* GaRh₂Ba (R3̄m): ML-r2SCAN imaginary part of the interband dielectric function at 1.25 eV 18.7
* BaLa2MnTe5 (I4/mcm): ML-HSE06 clamped-ion polarisability 52.5 Å³ per formula unit
* MoGaO₄F (C2/c): ML-r2SCAN mean-field estimate of the ordering temperature 27.4 K
* Pt₅ZrSi (P4/mmm): ML-r2SCAN worst-axis ρ0λ 41.2 ×10⁻¹⁶ Ω m²
* WAu2Ga (P4/mmm): ML-r2SCAN r.m.s. Fermi speed 7.13 ×10⁵ m/s
* Mg₃AsN (Pm3̄m), F in an interstitial position (Fᵢ): ML-r²SCAN, against HSE06's band edges depth of the defect's deepest level from the nearer band edge 0.61 eV
* Bi₃Pd₄Ba₂As (P4̄m2): ML-r²SCAN+rVV10 real part of the dielectric function at 633 nm -4.7
* MgPdAl2 (Pnma): ML-r2SCAN ratio of absorption cross-section to particle volume for a small sphere suspended in water at wavelengths of 400 to 700 nm 12.2 μm²/μm³